Estimated by a model fitted to DFT

Within ML-estimated r2SCAN+rVV10, P63/mmc Mo2GaC(0001) on Pnma PrScO3(100) (remark: this method failed a lab check: work of separation) is found to have an interface separation energy of 2.24 J/m^2.
Within ML-estimated r2SCAN+rVV10, Fd-3m HfW2(110) on P63/mmc Cd(0001) is found to have an interface separation energy of 2.71 J/m^2.
Sr<sub>2</sub>Nb<sub>5</sub>O<sub>9</sub>(001) with a Pd<sub>13</sub>Te<sub>3</sub>(100) overlayer was studied in ML-estimated r2SCAN+rVV10, where its interface separation energy equals 1.67 J/m^2.
Ni<sub>3</sub>Ge(100) with a Sr<sub>3</sub>SnO(100) overlayer was studied in ML-estimated r2SCAN+rVV10, where its interface separation energy equals 2.82 J/m^2.
P6/mmm TiB2(0001) on Pm-3m PdCu3(111) was studied in ML-estimated r2SCAN+rVV10, where its interface separation energy equals 4.63 J/m^2.
δ-NbN(100) with a NbSb<sub>2</sub>(20-1) overlayer was studied in ML-estimated r2SCAN+rVV10, where its interface separation energy equals 1.3 J/m^2.
Within ML-estimated r2SCAN+rVV10, La<sub>2</sub>O<sub>2</sub>Te(103) with a Fe<sub>3</sub>Al<sub>2</sub>Si<sub>4</sub>(010) overlayer (remark: this method failed a lab check: work of separation) is found to have an interface separation energy of 1.47 J/m^2.
Ba<sub>2</sub>TiO<sub>4</sub>(10-1) with a Nb<sub>3</sub>Sn(110) overlayer was studied in ML-estimated r2SCAN+rVV10 (remark: this method failed a lab check: work of separation), where its interface separation energy equals 1.87 J/m^2.